Surrogate-model predictions

crystal, symmetry, case, theory, migration barrier [eV]
polar orthorhombic hafnium oxide, -, "diffusion of interstitial Pd, 2+ charge state", ML-estimated DFT-HSE06, 2.28
orthorhombic nickel monosilicide, -, diffusion of interstitial F, estimated DFT-r2SCAN, 0.54
GaN (gallium nitride), -, "diffusion of interstitial Ge, neutral charge state", ML-DFT-r2SCAN, 1.08
corundum alumina, -, "diffusion of interstitial P, 1+ charge state", surrogate DFT-r2SCAN, 2.12
orthorhombic disilicon dinitride oxide, -, "S–vacancy pair moving on the N sublattice, neutral charge state", ML-estimated DFT-r2SCAN, 4.71
GaP, F-43m, "Au migration by the interstitial mechanism, zinc-blende, charge +1", ML-predicted DFT-r2SCAN, 0.51
α-quartz silica, -, "As–vacancy pair moving on the O sublattice, 1+ charge state", surrogate DFT-HSE06, 4.04
zinc-blende boron arsenide, -, "diffusion of interstitial Sb, 1- charge state", ML-predicted DFT-HSE06, 1.48
C54 titanium disilicide, -, S–vacancy pair moving on the Ti sublattice, estimated DFT-r2SCAN, 3.93
La2O3, P-3m1, "Cd migration by the vacancy mechanism, hexagonal, on La's site, paired with a vacancy of La, charge -4", ML-estimated DFT-r2SCAN, 1.46
Ge (germanium), -, "diffusion of interstitial Mn, 1+ charge state", ML-DFT-r2SCAN, 0.34
CdTe (cadmium telluride), -, "C–vacancy pair moving on the Te sublattice, 2- charge state", estimated DFT-r2SCAN, 1.85
bulk 2H-molybdenum disulfide, -, "diffusion of interstitial vanadium, 1+ charge state", ML-DFT-r2SCAN, 1.1
rutile tin dioxide, -, "diffusion of interstitial As, 1+ charge state", ML-estimated DFT-r2SCAN, 0.73
BN, P63/mmc, "Pd migration by the interstitial mechanism, hexagonal, charge +1", estimated DFT-HSE06, 0.17
ZnTe (zinc telluride), -, "diffusion of interstitial W, 2+ charge state", ML-predicted DFT-HSE06, 0.9
Y2O3, Ia-3, "Se migration by the vacancy mechanism, bixbyite, on O's site, paired with a vacancy of O, charge +2", ML-predicted DFT-r2SCAN, 2.07
bulk 2H-tungsten disulfide, -, "diffusion of interstitial Ta, 1- charge state", surrogate DFT-r2SCAN, 1.61
hcp titanium, -, Be–vacancy pair moving on the Ti sublattice, ML-predicted DFT-r2SCAN, 0.93
rhombohedral lanthanum aluminate, -, "diffusion of interstitial vanadium, 3+ charge state", ML-predicted DFT-r2SCAN, 2.12
Si (silicon), -, "diffusion of interstitial Pt, 1+ charge state", ML-estimated DFT-r2SCAN, 0.35
SiC, P63mc, "As migration by the vacancy mechanism, 4H, on Si's site, paired with a vacancy of Si, charge -1", ML-estimated DFT-HSE06, 4.24
Rh (rhodium), -, Li–vacancy pair moving on the Rh sublattice, ML-DFT-r2SCAN, 1.5
GeO2, P42/mnm, "Br migration by the vacancy mechanism, rutile, on O's site, paired with a vacancy of O, charge +1", estimated DFT-HSE06, 3.72
tetragonal tin monoxide, -, "diffusion of interstitial Re, 1+ charge state", ML-DFT-r2SCAN, 1.21
ZnO (zinc oxide), -, "diffusion of interstitial Ag, 2+ charge state", ML-estimated DFT-r2SCAN, 0.53
zinc-blende ZnS, -, "diffusion of interstitial As, 1- charge state", estimated DFT-r2SCAN, 0.76
orthorhombic yttrium fluoride, -, "diffusion of interstitial As, 1- charge state", estimated DFT-r2SCAN, 0.68
ordered zinc-blende Si0.5Ge0.5, -, "diffusion of interstitial Co, neutral charge state", ML-DFT-r2SCAN, 0.43
β-gallium oxide, -, "diffusion of interstitial Sb, 1+ charge state", ML-estimated DFT-HSE06, 0.55
TaC, Fm-3m, "Fe migration by the vacancy mechanism, rock-salt, on Ta's site, paired with a vacancy of Ta", estimated DFT-r2SCAN, 4.44
rock-salt zirconium nitride, -, Na–vacancy pair moving on the N sublattice, ML-predicted DFT-r2SCAN, 3.5